Estimates for ideal, clean interfaces

Ti8Se3(20-1) on Mo2C(010)
functional: ML-estimated r²SCAN+rVV10
separation work: 5.18 J/m²

Fm-3m Pt(111) on Fm-3m Na2Te(110)
functional: ML-estimated r²SCAN+rVV10
remark: this method failed a lab check: work of separation
separation work: 1.42 J/m²

Ac(110) on Ga2Se3(010)
functional: ML-estimated r²SCAN+rVV10
remark: this method failed a lab check: work of separation
separation work: 2.49 J/m²

P4/mmm CuAu(001) on Pm-3m YMg(111)
functional: ML-estimated r²SCAN+rVV10
separation work: 3.58 J/m²

V3Ge(100) on OsSi(100)
functional: ML-estimated r²SCAN+rVV10
remark: this method failed a lab check: work of separation
separation work: 5.23 J/m²

interface between Fe(110) and wurtzite-structured BeO(10−10)
functional: ML-estimated r²SCAN+rVV10
remark: this method failed a lab check: a work of adhesion's change between two substrates
ideal work of separation (W_sep): 1.46 J/m²

PaIr3(111) on PtCoO2(0001)
functional: ML-estimated r²SCAN+rVV10
separation work: 5.95 J/m²

cubic GaN(111)A on tetragonal HfO2(101)
functional: ML-estimated r²SCAN+rVV10
separation work: 2.18 J/m²

Pnnm InS(010) on P-3m1 Nd2O3(0001)
functional: ML-estimated r²SCAN+rVV10
separation work: 0.81 J/m²

PdCoO2(01-12) on Ag(110)
functional: ML-estimated r²SCAN+rVV10
separation work: 1.54 J/m²

Cmcm TiSi2(001) on I-43d Y2C3(110)
functional: ML-estimated r²SCAN+rVV10
separation work: 2.28 J/m²

Mo5Ge3(101) on IrGe(011)
functional: ML-estimated r²SCAN+rVV10
separation work: 3.23 J/m²

Re(0001) on Ni2Si(101) (Co2Si structure)
functional: ML-estimated r²SCAN+rVV10
remark: this method has passed no lab check, and failed one on pairs that react
ideal work of separation (W_sep): 4.61 J/m²

NbB(001) on Fe(100)
functional: ML-estimated r²SCAN+rVV10
separation work: 4.09 J/m²

Au(110) on CaCd2Sb2(01-11)
functional: ML-estimated r²SCAN+rVV10
remark: this method failed a lab check: work of separation
separation work: 1.53 J/m²

P-62m Pd2Si(0001) on Fm-3m Ni(111)
functional: ML-estimated r²SCAN+rVV10
separation work: 3.76 J/m²